These calculated values have been blurred a little, so none is exact

1. monoclinic HfO2, complex of Ca substituting for Hf and a S_O substitution: approximate HSE06 binding energy (positive if they attract) (Ca_Hf(-2) + S_O(+2) → Ca_Hf–S_O(0)) 2.03 eV